# Surrogate-model predictions for materials that may not exist (not simulated directly)

ML-r2SCAN gives Cr$_3$Cs$_2$Te$_4$ (Fmm2, no. 42) (at 300 K) a lattice part of the thermal conductivity along c of 0.50 W/m·K.
ML-r2SCAN predicts that yttrium orthoniobate (C2/c, no. 15) (at 300 K) has a lattice part of the thermal conductivity along c of 5.8 W/m·K.
ML-r2SCAN+rVV10 gives VS$_2$Br$_2$ (P$\bar{1}$, no. 2) (at 300 K) a lattice part of the thermal conductivity along c of 1.24 W/m·K.
ML-r2SCAN predicts that MgCoInSe4 (P4122) (at 300 K) has a lattice part of the thermal conductivity along c of 5.2 W/m·K.
ML-r2SCAN gives MoLaN$_3$ (Pm, no. 6) (at 300 K) a lattice part of the thermal conductivity along c of 5.9 W/m·K.
ML-r2SCAN predicts that Mg$_8$B$_5$N$_{10}$Br (Pmc2$_1$, no. 26) (at 300 K) has a lattice part of the thermal conductivity along c of 5.7 W/m·K.
ML-r2SCAN+U gives CrCuOF$_4$ (P$\bar{1}$, no. 2) (at 300 K) a lattice part of the thermal conductivity along c of 8.4 W/m·K.
ML-r2SCAN gives BiCu2O2(PO4) (Pnma) (at 300 K) a lattice part of the thermal conductivity along c of 2.17 W/m·K.
ML-r2SCAN gives MoCr$_2$O$_9$ (P4$_2$mc, no. 105) (at 300 K) a lattice part of the thermal conductivity along c of 0.86 W/m·K.
ML-r2SCAN predicts that BaNb2Cu2Te2Se2 (P-1) (at 300 K) has a lattice part of the thermal conductivity along c of 1.15 W/m·K.
ML-r2SCAN+rVV10 predicts that CdZn2Se3 (Cc) (at 300 K) has a lattice part of the thermal conductivity along c of 6.0 W/m·K.
ML-r2SCAN predicts that Sr2GdOsO6 (C2/m) (at 300 K) has a lattice part of the thermal conductivity along c of 2.97 W/m·K.
ML-r2SCAN+rVV10 predicts that BiAl2Se4 (P4/nnc) (at 300 K) has a lattice part of the thermal conductivity along c of 4.9 W/m·K.
ML-r2SCAN gives Sc4GeO8 (C2/m) (at 300 K) a lattice part of the thermal conductivity along c of 10.2 W/m·K.
ML-r2SCAN+U predicts that CrAgSF$_4$ (P$\bar{1}$, no. 2) (at 300 K) has a lattice part of the thermal conductivity along c of 1.53 W/m·K.
ML-r2SCAN+U gives CoMgGe$_2$O$_6$ (C2/c, no. 15) (at 300 K) a lattice part of the thermal conductivity along c of 13.4 W/m·K.